Values estimated by a neural network

ML-r2SCAN meta-GGA gives Hf3Mg2Al (R-3m) an electron-phonon resistivity at 300 K of 47 micro-ohm cm.

ML-r2SCAN meta-GGA gives Cu7In2Te12 (P-31m) an electron-phonon resistivity at 300 K of 107 micro-ohm cm.

ML-r2SCAN meta-GGA gives ordered Hf1.6Ti2.4C3 (C2/m) an electron-phonon resistivity at 300 K of 28.3 micro-ohm cm.

ML-r2SCAN meta-GGA predicts that Sc2ZnGa (Fm-3m) has an electron-phonon resistivity at 300 K of 31.8 micro-ohm cm.

ML-r2SCAN meta-GGA gives ThNiBN (P4/nmm) an electron-phonon resistivity at 300 K of 24.0 micro-ohm cm.

ML-r2SCAN meta-GGA gives InTi4N5 (I4/m) an electron-phonon resistivity at 300 K of 48 micro-ohm cm.

ML-r2SCAN meta-GGA predicts that Hf10Al6N (P-31m) has an electron-phonon resistivity at 300 K of 139 micro-ohm cm.

ML-r2SCAN meta-GGA predicts that TbRbSb2 (P4/nmm) has an electron-phonon resistivity at 300 K of 35.9 micro-ohm cm.

ML-PBEsol + spin-orbit coupling predicts that LaSn2 (Cmmm) has an electron-phonon resistivity at 300 K of 38.3 micro-ohm cm.

ML-DFT (PBEsol) gives Sc2ZrN3 (Immm) an electron-phonon resistivity at 300 K of 9.8 micro-ohm cm.

ML-r2SCAN meta-GGA gives Mg3Bi2B4N5 (P-1) an electron-phonon resistivity at 300 K of 16.0 micro-ohm cm.

ML-r2SCAN meta-GGA gives Dy4Al20CoSi3 (P-3) an electron-phonon resistivity at 300 K of 23.3 micro-ohm cm.

ML-DFT (PBEsol) predicts that Ta2AgBIr (P-1) has an electron-phonon resistivity at 300 K of 49 micro-ohm cm.

ML-PBEsol + spin-orbit coupling predicts that La3HgGe13S (P-6m2) has an electron-phonon resistivity at 300 K of 44.2 micro-ohm cm.

ML-r2SCAN meta-GGA gives TaSi (Cmcm) an electron-phonon resistivity at 300 K of 24.4 micro-ohm cm.

ML-DFT (PBEsol) predicts that Mn2TeC2 (P4/mbm) has an electron-phonon resistivity at 300 K of 65 micro-ohm cm.

ML-r2SCAN meta-GGA predicts that GaAsPd5Pt (P4/mmm) has an electron-phonon resistivity at 300 K of 21.2 micro-ohm cm.

ML-r2SCAN meta-GGA gives La6Y4Se3O2 (R-3m) an electron-phonon resistivity at 300 K of 99 micro-ohm cm.

ML-r2SCAN meta-GGA predicts that KSrAu4 (P6/mmm) has an electron-phonon resistivity at 300 K of 12.8 micro-ohm cm.

ML-r2SCAN meta-GGA predicts that TcMo (Pm-3m) has an electron-phonon resistivity at 300 K of 14.6 micro-ohm cm.

ML-r2SCAN meta-GGA predicts that YNiAl6 (C2/m) has an electron-phonon resistivity at 300 K of 17.0 micro-ohm cm.

ML-PBEsol + spin-orbit coupling gives Sc4Sb3S (Cmmm) an electron-phonon resistivity at 300 K of 24.9 micro-ohm cm.

ML-r2SCAN meta-GGA predicts that Th3P4-type La3S4 has an electron-phonon resistivity at 300 K of 318 micro-ohm cm.

ML-PBEsol + spin-orbit coupling predicts that YIrSn (P-62m) has an electron-phonon resistivity at 300 K of 60 micro-ohm cm.

ML-r2SCAN meta-GGA predicts that Sc2IrCu (P4/mmm) has an electron-phonon resistivity at 300 K of 13.3 micro-ohm cm.

ML-PBEsol + spin-orbit coupling predicts that Ta2S3 (C2/m) has an electron-phonon resistivity at 300 K of 145 micro-ohm cm.

ML-r2SCAN meta-GGA gives Lu5Rh2 (P-6m2) an electron-phonon resistivity at 300 K of 127 micro-ohm cm.

ML-r2SCAN meta-GGA gives RhAuGa3 (P3m1) an electron-phonon resistivity at 300 K of 18.2 micro-ohm cm.

ML-r2SCAN meta-GGA predicts that CrNi2Ir (Pmmn) has an electron-phonon resistivity at 300 K of 31.3 micro-ohm cm.

ML-r2SCAN meta-GGA predicts that Mg5Ni4Al (P4/m) has an electron-phonon resistivity at 300 K of 9.8 micro-ohm cm.

ML-r2SCAN meta-GGA predicts that MgCu3Pt8O12 (P-3m1) has an electron-phonon resistivity at 300 K of 15.5 micro-ohm cm.

ML-r2SCAN meta-GGA gives Y20ZnIn3Si8 (Cmmm) an electron-phonon resistivity at 300 K of 170 micro-ohm cm.